Machine-learning estimates, not calculations

I41/amd Sn(100) on P63/mcm Zr5Ge3(10-10) by ML-r2SCAN+rVV10 => work of separation 2.54 J m-2
Fm-3m Cu(100) on I-4 Zr3Te(100) by ML-r2SCAN+rVV10 => work of separation 2.64 J m-2
orthorhombic TaB (010) deposited on tetragonal Ba<sub>2</sub>ZrO<sub>4</sub> (001) by ML-r2SCAN+rVV10 (remark: this method failed a lab check: work of separation) => work of separation 1.26 J m-2
tetragonal Pa (101) deposited on orthorhombic ScAlN<sub>2</sub> (100) [wurtzite (11-20)] by ML-r2SCAN+rVV10 (remark: this method failed a lab check: work of separation) => work of separation 3.09 J m-2
P63mc ZnO(10-10) on P42/mnm ZnF2(110) by ML-r2SCAN+rVV10 => work of separation 0.92 J m-2
cubic PdGa (110) deposited on W (110) (Im-3m) by ML-r2SCAN+rVV10 => work of separation 3.91 J m-2
cubic Pd (100) deposited on cubic InTe (100) by ML-r2SCAN+rVV10 => work of separation 2.39 J m-2
tetragonal CuAu (101) deposited on orthorhombic ThS<sub>2</sub> (100) by ML-r2SCAN+rVV10 (remark: this method failed a lab check: work of separation) => work of separation 0.92 J m-2
cubic HfW<sub>2</sub> (110) deposited on cubic Cr (110) by ML-r2SCAN+rVV10 => work of separation 4.6 J m-2
monoclinic Ta<sub>2</sub>O<sub>5</sub> (110) deposited on cubic BP (110) by ML-r2SCAN+rVV10 => work of separation 0.83 J m-2
rhombohedral KYS<sub>2</sub> (10-14) deposited on hexagonal MoSe<sub>2</sub> (0001) by ML-r2SCAN+rVV10 => work of separation 0.32 J m-2
tetragonal Mo<sub>3</sub>B<sub>2</sub> (100) deposited on cubic MgAu (111) by ML-r2SCAN+rVV10 => work of separation 2.68 J m-2
cubic Pd<sub>3</sub>Sn (111) deposited on cubic RhSi (111) by ML-r2SCAN+rVV10 => work of separation 3.03 J m-2
Sc (0001) on a Ti<sub>5</sub>Si<sub>3</sub> (10−10) (Mn5Si3 structure) substrate by ML-r2SCAN+rVV10 (remark: this method has passed no lab check, and failed one on pairs that react) => work of separation 3.26 J m-2
Zn (0001) on a TiB (101) (FeB structure) substrate by ML-r2SCAN+rVV10 (remark: this method has passed no lab check, and failed one on pairs that react) => work of separation 2.41 J m-2
Fm-3m Rh(110) on Cmcm TiSi2(010) by ML-r2SCAN+rVV10 => work of separation 5.24 J m-2
Fd-3m ZrMo2(100) on Fm-3m ZrB12(110) by ML-r2SCAN+rVV10 => work of separation 4.98 J m-2
Al (111) on a ZrO<sub>2</sub> (111) (baddeleyite structure) substrate by ML-r2SCAN+rVV10 (remark: this method failed a lab check: a work of adhesion's change between two substrates) => work of separation 1.15 J m-2
tetragonal InGaP<sub>2</sub> (112) [zincblende (110)] deposited on cubic PbTiO<sub>3</sub> (110) by ML-r2SCAN+rVV10 => work of separation 1.37 J m-2
Tl(0001) on PbWO4(001) (scheelite structure) by ML-r2SCAN+rVV10 (remark: this method failed a lab check: a work of adhesion's change between two substrates) => work of separation 0.51 J m-2
P213 CoSi(111) on R-3 La4Ti3O12(01-12) by ML-r2SCAN+rVV10 (remark: this method failed a lab check: work of separation) => work of separation 1.41 J m-2
trigonal Ni<sub>2</sub>In<sub>3</sub> (0001) deposited on cubic Ni<sub>3</sub>Ge (111) by ML-r2SCAN+rVV10 => work of separation 2.45 J m-2
cubic Co (111) deposited on tetragonal SnF<sub>4</sub> (001) by ML-r2SCAN+rVV10 (remark: this method failed a lab check: work of separation) => work of separation 0.56 J m-2
hexagonal NbSe<sub>2</sub> (0001) deposited on monoclinic Pd<sub>5</sub>B<sub>2</sub> (201) by ML-r2SCAN+rVV10 => work of separation 1.41 J m-2
Im-3m Ra(110) on I-42d ZnCN2(110) by ML-r2SCAN+rVV10 (remark: this method failed a lab check: work of separation) => work of separation 0.93 J m-2
Fm-3m GeTe(110) on P42/nmc HfO2(001) by ML-r2SCAN+rVV10 => work of separation 0.36 J m-2
cubic V<sub>3</sub>Ge (100) deposited on trigonal ZrTe<sub>2</sub> (0001) by ML-r2SCAN+rVV10 => work of separation 1.62 J m-2
cubic YMg (111) deposited on cubic InSb (100) by ML-r2SCAN+rVV10 (remark: this method failed a lab check: work of separation) => work of separation 2.53 J m-2
Im-3m W(111) on P4/nmm SnO(001) by ML-r2SCAN+rVV10 (remark: this method failed a lab check: work of separation) => work of separation 1.44 J m-2
cubic NdSb (100) deposited on cubic Ca<sub>3</sub>PN (100) by ML-r2SCAN+rVV10 (remark: this method failed a lab check: work of separation) => work of separation 1.33 J m-2
hexagonal Pt<sub>2</sub>B (0001) deposited on rhombohedral LiTaO<sub>3</sub> (11-20) by ML-r2SCAN+rVV10 (remark: this method failed a lab check: work of separation) => work of separation 1.23 J m-2
cubic ZrW<sub>2</sub> (100) deposited on cubic RbI (100) by ML-r2SCAN+rVV10 (remark: this method failed a lab check: work of separation) => work of separation 0.97 J m-2